Estimates, from a fitted model

ML-estimated atomic volume [Å³ per atom]:
CoInO4 | 11.2
EuAs4HO12 (P-1) | 12.8
Rb3(Ag4S3)2 | 23
BaCeSi2S6 | 24
BaGa4Sb2O12 | 12.5
Rb1.95Cs0.05TeCl6 | 30
SnSiSe (P4/nmm) | 23
LiFe6As5 | 14.4
YbVCrO3 | 11.4
Gd3Te2Li2.7Na0.3O12 | 12.1
Cd3Te2Cl2 (I213) | 29
Ir3S4 | 15.9
MgTaTe3 | 27
Na2Cd(SnS3)2 | 26
RbH4Fe3BrO4 | 13.6
H7AgC6NI3O | 15.7
LiYCuP2O11 | 13.3
Eu2S5 | 22
CaAgAs2 (P4/nmm) | 22
ScCoSi2 (Pbam) | 14.4
PFe0.97Mn0.03Si | 12.9
MgSmCu2O2Se2 | 15.9
CsErGeS4 | 27
SeCa3 | 32